Estimates from a network trained on simulations for materials that may not exist

crystal	space group	functional	birefringence Δn at 589 nm
BaSr4Au2N4	P4/ncc	ML-r²SCAN shifted to the HSE06 gap	0.52
monoclinic C<sub>8</sub>H<sub>7</sub>CuO<sub>2</sub>S	Pc	ML-r²SCAN+rVV10 shifted to the HSE06 gap	0.39
FrBa2Cr2H11	I4/mmm	ML-r²SCAN shifted to the HSE06 gap	0.0105
hexagonal KSrP	P-62m	ML-r²SCAN+rVV10 shifted to the HSE06 gap	0.098
trigonal KAgHfF<sub>6</sub>	P312	ML-r²SCAN shifted to the HSE06 gap	0.0186
Sr3MgBr8	R-3m	ML-r²SCAN+rVV10 shifted to the HSE06 gap	0.036
monoclinic Ba<sub>4</sub>Ti<sub>4</sub>O<sub>11</sub>	Pm	ML-r²SCAN+U shifted to the HSE06 gap	0.71
monoclinic Li<sub>3</sub>OsO<sub>4</sub>	P2/c	ML-r²SCAN shifted to the HSE06 gap	0.252